Task: estimate the ML-r2SCAN+rVV10 result for monolayer SnSe on Rh(110).
Answer: work of separation without relaxation 3.89 J m⁻²

Q: What does ML-r2SCAN+rVV10 give for monolayer SnSe2 on NiTe2?
A: The work of separation without relaxation is 0.32 J m⁻².

Task: estimate the ML-r2SCAN+rVV10 result for a Bi(0001) contact to 1L-InSe.
Answer: work of separation without relaxation 0.25 J m⁻²

Task: estimate the ML-r2SCAN+rVV10 result for a PtTe2 contact to 1L-WSSe (S side down).
Answer: work of separation without relaxation 0.29 J m⁻²